ML-r2SCAN meta-GGA predicts that an orthorhombic intermetallic Y₂NiIr(0 0 1) slab (space group Amm2) has a workfunction of 2.78 eV.
ML-r2SCAN meta-GGA predicts that a (2 0 1)-oriented surface of orthorhombic AlPtTe (aluminum platinum telluride) (space group Pnma) has a workfunction of 4.55 eV.